SnIn2HgN4 (I-42m, #121) by ML-HSE → predicted band gap E_g 0.14 eV